# Properties predicted by machine learning for materials that may not exist (not calculations)

| compound | theory | remark | work of separation (WoS) [J/m2] |
|---|---|---|---|
| film of Ta2B(001) [I4/mcm] on TaIrTe4(001) [Pmn2_1] | ML-r2SCAN+rVV10 | this method failed a lab check | 1.8 |
| film of ScB2(10-11) [P6/mmm] on BaSe(100) [Fm-3m] | ML-r2SCAN+rVV10 | this method failed a lab check | 0.8 |
| film of MnF2(100) [P4_2/mnm] on Bi2O2Se(101) [I4/mmm] | ML-r2SCAN+rVV10 | this method failed a lab check | 0.4 |
| film of MoB2(10-14) [R-3m] on ScAl3(100) [Pm-3m] | ML-r2SCAN+rVV10 | this method failed a lab check | 3.0 |
| film of LaOF(001) [P4/nmm] on SrSb2O6(11-20) [P-31m] | ML-r2SCAN+rVV10 | this method failed a lab check | 1.6 |
| film of HgF2(100) [Fm-3m] on LiCl(100) [Fm-3m] | ML-r2SCAN+rVV10 | this method failed a lab check | 1.0 |
| Fm-3m ErAs(100) on R3c ZnSnO3(11-20) | ML-r2SCAN+rVV10 | this method failed a lab check | 1.7 |
| film of Ti2AlN(0001) [P6_3/mmc] on MoSe2(0001) [P6_3/mmc] | ML-r2SCAN+rVV10 | this method failed a lab check | 1.9 |
| film of Ag3Sn(100) [Pmmn] on Pd4Se(001) [P-42_1c] | ML-r2SCAN+rVV10 | this method failed a lab check | 3.0 |
| film of CaCO3(0001) [R-3c] on Ca4Bi2O(001) [I4/mmm] | ML-r2SCAN+rVV10 | this method failed a lab check | 0.8 |
| film of Ag5SbS4(110) [Cmc2_1] on WSe2(0001) [P6_3/mmc], coincidence cell 2 | ML-r2SCAN+rVV10 | this method failed a lab check | 0.2 |
| P63/mmc BN(0001) on Pm-3m LiTl(100) | ML-r2SCAN+rVV10 | this method failed a lab check | 0.4 |
| P-3m1 Sc2C(0001) on R-3m Sb(0001) | ML-r2SCAN+rVV10 | this method failed a lab check | 1.8 |
| film of KNbO3(010) [Amm2] on Mg2Sn(110) [Fm-3m], coincidence cell 2 | ML-r2SCAN+rVV10 | this method failed a lab check | 1.3 |
| I41/amd BaCu2O2(001) on P-4m2 AlInAs2(001) [zincblende (100)] | ML-r2SCAN+rVV10 | this method failed a lab check | 1.4 |
| film of CaCl2(100) [Pnnm] on Ge(111) [Fd-3m] | ML-r2SCAN+rVV10 | this method failed a lab check | 0.6 |
| film of MnO(100) [Fm-3m] on TaSe3(10-2) [P2_1/m] | ML-r2SCAN+rVV10 | this method failed a lab check | 0.6 |
| film of Ru(0001) [P6_3/mmc] on BaCl2(001) [Pnma] | ML-r2SCAN+rVV10 | this method failed a lab check | 0.7 |
| film of Pd4S(100) [P-42_1c] on NiS(11-20) [R3m] | ML-r2SCAN+rVV10 | this method failed a lab check | 2.4 |
| film of MgGeAs2(100) [I-42d] on YNiBi(110) [F-43m], coincidence cell 2 | ML-r2SCAN+rVV10 | this method failed a lab check | 1.5 |
| Fm-3m Ag(100) on P-3m1 BaMg2Bi2(0001) | ML-r2SCAN+rVV10 | this method failed a lab check | 1.2 |
| film of Cu3VSe4(110) [P-43m] on BaTiO3(100) [P4mm] | ML-r2SCAN+rVV10 | this method failed a lab check | 0.8 |
| film of BiF3(101) [Pnma] on K3Sb(0001) [P6_3/mmc] | ML-r2SCAN+rVV10 | this method failed a lab check | 1.0 |
| P4/mmm TiAl(101) on P63/mmc Ti2AlN(0001) | ML-r2SCAN+rVV10 | this method failed a lab check | 4.5 |